Calculated results with some random noise added

bixbyite In2O3 [Ia-3], Mg on In's site next to Ti on In's site by approximate hybrid DFT (HSE06) => (+/0) donor level above the valence band 0.57 eV